Output of a DFT surrogate (not simulated directly)

ML-r²SCAN predicts that a-Pb₈Ge₁₃As₂₂Se₅₇ (remark: a learned potential made the glass) has a static k value of 13.
ML-r²SCAN predicts that amorphous Cu94Ti6 oxynitride with 13% N (remark: a learned potential made the glass) has a static k value of 15.
ML-r²SCAN predicts that amorphous Ge25Sb49Se20S6 (remark: a learned potential made the glass) has a static k value of 32.
ML-r²SCAN gives amorphous Si74In24Al2 oxide (remark: a learned potential made the glass) a static k value of 5.9.
ML-r²SCAN predicts that amorphous Zr46Ti21Bi20Hf13 oxide (remark: a learned potential made the glass) has a static k value of 25.
ML-r²SCAN gives amorphous Si43Al31Zr18B8 oxynitride with 32% N (remark: a learned potential made the glass) a static k value of 9.
ML-r²SCAN predicts that amorphous Hf51Lu28Si21 oxynitride with 28% N (remark: a learned potential made the glass) has a static k value of 17.
ML-r²SCAN predicts that amorphous 55.7BaO·30.7HfO₂·13.6Ta₂O₅ (remark: a learned potential made the glass) has a static k value of 15.